Estimated by a model fitted to DFT

* α-Al2O3 [R-3c], pair made of aluminum-site zirconium and aluminum-site strontium (Zr(Al)–Sr(Al)): estimated hybrid DFT (HSE06) binding energy (positive if they attract) (Sr_Al(-1) + Zr_Al(+1) → Sr_Al–Zr_Al(0)) 0.76 eV
* ZnGaInO4 [P2/m], pair made of oxygen-site sulfur and zinc-site lithium (S(O)–Li(Zn)), modeled as an ordered alloy: ML-predicted hybrid DFT (HSE06) binding energy (positive if they attract) (Li_Zn(-1) + S_O(0) → Li_Zn–S_O(-1)) 0.09 eV
* GaN, pair made of gallium-site tin and gallium-site silver (Sn(Ga)–Ag(Ga)): estimated hybrid DFT (HSE06) binding energy (positive if they attract) (Ag_Ga(-1) + Sn_Ga(+1) → Ag_Ga–Sn_Ga(0)) 0.54 eV
* beta-Si3N4 [P63/m], Mg on Si's site next to interstitial Cr: ML-hybrid DFT (HSE06) binding energy (positive if they attract) (between neutral defects) 6.12 eV
* m-HfO2, pair made of lithium at an interstitial site and hafnium-site lithium (Li(i)–Li(Hf)): ML-estimated hybrid DFT (HSE06) binding energy (positive if they attract) (between neutral defects) 5.54 eV
* 4H-SiC, pair made of chromium at an interstitial site and carbon-site sulfur (Cr(i)–S(C)): estimated hybrid DFT (HSE06) binding energy (positive if they attract) (S_C(+2) + Cr_i(0) → S_C–Cr_i(+2)) 0.27 eV
* InP, pair made of indium-site titanium and indium-site magnesium (Ti(In)–Mg(In)): surrogate hybrid DFT (HSE06) binding energy (positive if they attract) (Mg_In(-1) + Ti_In(0) → Mg_In–Ti_In(-1)) 0.02 eV
* C [Fd-3m], Sn on C's site next to interstitial Ni: ML-estimated hybrid DFT (HSE06) binding energy (positive if they attract) (Fermi level at the valence band's top) 0.38 eV
* monoclinic ZrO2 [P21/c], Te on O's site next to interstitial Li: surrogate hybrid DFT (HSE06) binding energy (positive if they attract) (Te_O(+6) + Li_i(+1) → Te_O–Li_i(+7)) -0.58 eV
* Si, pair made of chromium at an interstitial site and a tellurium substitutional (Cr(i)–Te(Si)): ML-predicted hybrid DFT (HSE06) binding energy (positive if they attract) (Fermi level at the valence band's top) -0.56 eV
* α-quartz GeO2 [P3_121], pair made of germanium-site titanium and oxygen-site fluorine (Ti(Ge)–F(O)): ML-predicted hybrid DFT (HSE06) binding energy (positive if they attract) (F_O(+1) + Ti_Ge(0) → F_O–Ti_Ge(+1)) 0.42 eV
* rhombohedral AlLaO3, pair made of chromium at an interstitial site and lanthanum-site boron (Cr(i)–B(La)): estimated hybrid DFT (HSE06) binding energy (positive if they attract) (between neutral defects) 2.16 eV
* rutile SnO2, pair made of oxygen-site carbon and tin-site aluminum (C(O)–Al(Sn)): ML-hybrid DFT (HSE06) binding energy (positive if they attract) (between neutral defects) 3.44 eV
* ordered Hf0.5Zr0.5O2 [Pc], pair made of hafnium-site silicon and hafnium-site lithium (Si(Hf)–Li(Hf)), modeled as an ordered alloy: ML-hybrid DFT (HSE06) binding energy (positive if they attract) (between neutral defects) 1.26 eV
* AlN, pair made of vanadium at an interstitial site and nitrogen-site sulfur: ML-estimated hybrid DFT (HSE06) binding energy (positive if they attract) (S_N(+1) + vanadium_i(+3) → S_N–vanadium_i(+4)) -1.57 eV
* h-BN [P6_3/mmc], pair made of hydrogen at an interstitial site and copper at an interstitial site (H(i)–Cu(i)): ML-hybrid DFT (HSE06) binding energy (positive if they attract) (between neutral defects) 4.01 eV
* GaSb, pair made of vanadium at an interstitial site and gallium-site tungsten: ML-estimated hybrid DFT (HSE06) binding energy (positive if they attract) (Fermi level at the valence band's top) 0.11 eV
* hafnon (HfSiO4), pair made of hafnium-site molybdenum and hafnium-site germanium (Mo(Hf)–Ge(Hf)): ML-hybrid DFT (HSE06) binding energy (positive if they attract) (Ge_Hf(0) + Mo_Hf(+2) → Ge_Hf–Mo_Hf(+2)) 0.08 eV
* molybdenite (MoS2) [P6_3/mmc], pair made of copper at an interstitial site and sulfur-site tellurium (Cu(i)–Te(S)): ML-predicted hybrid DFT (HSE06) binding energy (positive if they attract) (Te_S(0) + Cu_i(-1) → Te_S–Cu_i(-1)) 0.08 eV
* cubic BAs [F-43m], pair made of copper at an interstitial site and arsenic-site carbon (Cu(i)–C(As)): ML-hybrid DFT (HSE06) binding energy (positive if they attract) (C_As(-1) + Cu_i(+1) → C_As–Cu_i(0)) 1.04 eV
* rutile TiO2, K on Ti's site next to interstitial Co: ML-hybrid DFT (HSE06) binding energy (positive if they attract) (K_Ti(+1) + Co_i(+3) → K_Ti–Co_i(+4)) 0.07 eV
* Si2N2O [Cmc21], I on O's site next to Na on Si's site: ML-hybrid DFT (HSE06) binding energy (positive if they attract) (I_O(+1) + Na_Si(-3) → I_O–Na_Si(-2)) 3.38 eV
* α-quartz SiO2 [P3_221], pair made of sodium at an interstitial site and beryllium at an interstitial site (Na(i)–Be(i)): ML-estimated hybrid DFT (HSE06) binding energy (positive if they attract) (Be_i(0) + Na_i(+1) → Be_i–Na_i(+1)) 0.68 eV
* GaAs, pair made of gallium-site sodium and gallium-site magnesium (Na(Ga)–Mg(Ga)): ML-estimated hybrid DFT (HSE06) binding energy (positive if they attract) (between neutral defects) 0.33 eV